Surrogate-model predictions

rhombohedral YOF, -2 state of the Fe_Y-V_Y pair by ML-estimated HSE06 -> kinetic barrier to long-range diffusion 2.94 eV
SnO2 [P42/mnm], migration of interstitial Nb, rutile, charge +2 by ML-estimated HSE06 -> migration barrier 1.41 eV
LiTaO3 [R3c], interstitial Sc diffusion, rhombohedral, charge +1 by ML-r2SCAN -> long-range migration barrier 1.44 eV
TiO2 [I41/amd], Be_Ti with a neighbouring V_Ti in the -6 charge state, anatase by ML-predicted r2SCAN -> hopping barrier for long-range diffusion 1.93 eV
β-Ga2O3, As_Ga with a neighbouring V_Ga with charge -3 by ML-predicted HSE06 -> migration enthalpy 2.75 eV
fluorite CaF2, N on the F site paired with a F vacancy in the +1 charge state by surrogate r2SCAN -> long-range migration barrier 1.17 eV
wurtzite BeO, diffusing Ti interstitials, q = 0 by ML-estimated r2SCAN -> rate-limiting migration barrier 1.28 eV
zinc-blende ZnSe, Fe interstitial in charge state +2 by ML-estimated HSE06 -> diffusion barrier 0.63 eV